Surrogate-model predictions

estimated r2SCAN+rVV10 run on tetragonal YSi₂(103) on orthorhombic NiB(111) finished: work of separation = 2.18 J/m²